Surrogate-model predictions

With ML-estimated r²SCAN+rVV10, we obtain for HfO<sub>2</sub>(010) [Pbca]/ZnP<sub>2</sub>(001) [P4<sub>3</sub>2<sub>1</sub>2] a work of separation per unit area of 1.27 J/m2.